Estimated by a model fitted to DFT

estimated HSE06 run on rutile (TiO2), one Zr atom in place of a host Ti atom in the first coordination shell of an extra Mn atom between lattice sites finished: binding energy associated with Zr_Ti(0) + Mn_i(0) → Zr_Ti–Mn_i(0) = 0.04 eV
ML-HSE06 run on 4H-SiC, first-neighbour pair formed by the Sc-on-C substitution and one Au atom in place of a host Si atom finished: binding energy at E_F = the valence band's top = 2.27 eV
ML-estimated HSE06 run on α-quartz SiO2, Ga_Si-Sb_Si complex (remark: shallow levels aren't counted) finished: thermodynamic charge transition level (0/-2) from the valence band = 5.7 eV
ML-estimated HSE06 run on Si-I, nearest-neighbor pair of a manganese interstitial and a Cl_i interstitial (remark: shallow levels aren't counted) finished: transition level above valence band (+2/+1) = 0.51 eV
estimated HSE06 run on zinc-blende InP (F-43m), Ge_In-V_In complex (remark: shallow levels aren't counted) finished: 0/-1 level, VBM-referenced = 0.43 eV
ML-estimated HSE06 run on 2H-MoS2 (P63/mmc), Mo on S's site next to interstitial Fe finished: neutral complex dissociation energy = 0.3 eV
ML-HSE06 run on hexagonal BN, O_N substitutional defect and the Se_N substitutional defect side by side (remark: shallow levels aren't counted) finished: +1/0 level, VBM-referenced = 4 eV
surrogate HSE06 run on monoclinic ZrO2, Zn at a site normally held by Zr immediately neighbouring the Ba-on-Zr substitution (remark: shallow levels aren't counted) finished: transition level below conduction band (0/-2) = 3.98 eV